Surrogate-model predictions

| formula | method | remark | work of separation [J/m2] |
|---|---|---|---|
| rhodium(001)/tantalum disilicide (0001) | ML-estimated r2SCAN+rVV10 | this method has passed no lab check, and failed one on pairs that react | 5.5 |
| P63/mmc strontium(0001) covered by Pm-3m YZn(100) | ML-estimated r2SCAN+rVV10 | - | 1.67 |
| La(001) on Ta2B(101) (CuAl2 structure) | ML-estimated r2SCAN+rVV10 | this method has passed no lab check, and failed one on pairs that react | 3.13 |
| I41/amd Mo2N(001) on Cmcm FeAl6(100) | ML-estimated r2SCAN+rVV10 | - | 3.13 |
| Cmcm yttrium monosilicide (001) covered by Pnma Cr3C(001) | ML-estimated r2SCAN+rVV10 | - | 3.55 |
| I-4 Ni3P(110) on Cmce KO(010) | ML-estimated r2SCAN+rVV10 | this method failed a lab check: work of separation | 0.57 |
| I41/amd molybdenum monoboride (001) covered by P4/mbm V3B2(110) | ML-estimated r2SCAN+rVV10 | - | 6 |
| Cc gallium(III) selenide (010) covered by F-43m aluminum arsenide (110) | ML-estimated r2SCAN+rVV10 | - | 1.41 |